Estimated by a model fitted to DFT

crystal, theory, W_sep [J/m2]
film of CsCl-type TbMg(111) on H-phase Ti2AlN(0001), ML-predicted r2SCAN+rVV10, 2.7